Every entry in this file is a machine-learned estimate of what the listed functional would return, not a calculated or measured result. Some random noise has been added.

Based on ML-predicted r2SCAN, the relaxed separation energy per unit area for fluorite-type CaF2 (110) coated with RuAl (110), with 1.2e15 H atoms per square centimetre at the boundary (remark: not checked against measurements) is estimated at about 0.5 J m-2.
Modelling the Ru (0001)/litharge-type PbO (001) boundary decorated with C impurities at 1.1e15 cm⁻² (remark: not checked against measurements) with ML-predicted r2SCAN, one finds that the relaxed separation energy per unit area is 0.1 J m-2.
Going by ML-predicted r2SCAN+rVV10, the relaxed separation work for the CoAl (110)/TiSi2 (111) (C54 type) junction incorporating F at a dose of 4.5e14 cm^-2 (remark: this method has passed no lab check, and failed one on pairs that react) should be 2.29 J m-2.
The relaxed interfacial work of separation obtained with ML-predicted r2SCAN for Ag (111) on C-terminated tungsten carbide-type WC (0001) with 5.9 atoms/nm² of S trapped beneath the film (remark: not checked against measurements) is about 0.5 J m-2.
Checked the ML-predicted r2SCAN relaxed work of adhesion for the TiN (001)/rhenium diboride-type ReB2 (11-20) interface after the addition of 6.2 atoms of F per square nanometre (remark: not checked against measurements) and got 0.4 J m-2.
The ML-predicted r2SCAN+rVV10 data give the work of separation (relaxed separated slabs minus the joined interface, per unit area, with the impurity on its preferred side) for W (110) bonded to S-terminated 211 MAX-type Ti2SC (0001) with F impurities at 1.4e15 cm⁻² in between (remark: this method has passed no lab check, and failed one on pairs that react) as about 0.4 J m-2.
